Estimates for ideal, clean interfaces

{"compound": "monoclinic Nb2O5 (100)/trigonal CaMg2N2 (0001)", "method": "estimated r2SCAN+rVV10", "work per unit area to separate the interface into two free surfaces [J m⁻²]": 1.11}
{"compound": "hexagonal MgB2 (10-11)/L12 Ni3Si (111)", "method": "estimated r2SCAN+rVV10", "work per unit area to separate the interface into two free surfaces [J m⁻²]": 3.61}